Estimated by a model fitted to DFT

With surrogate r²SCAN+rVV10, we obtain for TiN (001)/WO2 (100) (remark: this method has passed no lab check, and failed one on pairs that react) an interface separation energy of 1.7 J/m2.

With surrogate r²SCAN+rVV10, we obtain for LiTl (110) (Pm-3m) on top of InGaP2 (112) (P-4m2) [zincblende (110)] (remark: this method failed a lab check: work of separation) a work of separation per unit area of 1 J/m2.

With surrogate r²SCAN+rVV10, we obtain for Au (111) (Fm-3m) on top of V2C (010) (Pbcn) a work of separation per unit area of 3.2 J/m2.

With surrogate r²SCAN+rVV10, we obtain for Ni3Sn4 (100) (C2/m) on top of Cu3TaSe4 (100) (P-43m) (remark: this method failed a lab check: work of separation) a work of separation per unit area of 1.5 J/m2.